Predictions of a model fitted to DFT for materials that may not exist.

Sr3Li6SnC10 (space group P1) by ML-HSEsol -> density ρ 2.98 g/cm3
C10H11GeO4 (space group P-1) by ML-r2SCAN+rVV10 shifted to the HSE06 gap -> Abbe's number 21.5
Ra3Sr9Sb6SO2 (space group I4mm), at 300 K by ML-r2SCAN+rVV10 -> median phonon MFP for thermal transport 19.8 nm
SrTeO3 (strontium tellurite) (space group P21/c) by ML-r2SCAN meta-GGA -> F_vib(200 K) 37.5 meV atom⁻¹